Machine-learning estimates, not calculations

formula, theory, remark, work of separation [J/m²]
P4/mmm PdHg(101) on Fm-3m CaSe(100), ML-estimated r²SCAN+rVV10, this method failed a lab check: work of separation, 0.76
Pm-3m YbIn(111) on Fm-3m LiBr(100), ML-estimated r²SCAN+rVV10, this method failed a lab check: work of separation, 0.44